Estimated by a model fitted to DFT

compound; symmetry; system; method; remark; charge-state transition level (0/+2) referenced to the VBM [eV]
wurtzite GaN; P63mc; Hf on Ga's site next to interstitial Ga; surrogate HSE06; shallow levels aren't counted; 2.83